Learned estimates of DFT results for real and hypothetical materials (not calculations)

With ML-r2SCAN, we obtain for AgAlMg2Te4 (space group I-42m) a r2SCAN high-frequency relative permittivity of 6.14.
Calculations on BaGe2S2 (space group Pnma) with ML-r2SCAN yield an electronic contribution to the dielectric constant of 8.1.